# Output of a DFT surrogate for materials that may not exist (not calculations)

Compound & Symmetry & System & Theory & Remark & Result \\
\hline
Ti$_{2}$Zn$_{3}$NiO$_{8}$ & R3, rhombohedral & - & ML-r2SCAN & - & magnetisation 0.007 T \\
GaNi6Sn2Bi & C2/m & - & ML-r2SCAN & - & states at the Fermi level 0.537 per eV per atom \\
Ti$_{2}$Nb$_{2}$Cu & P4/m, tetragonal & - & ML-r2SCAN & - & lowest plasma frequency 3.09 eV \\
Mg$_{2}$SSe & Cm, monoclinic & S$_{\mathrm{i}}$, at the chemical potential limit most favorable to the defect & ML-r2SCAN+rVV10 with HSE06 band edges & further charges may be stable & formation energy with Fermi level at valence band top (charge -1) 4.99 eV \\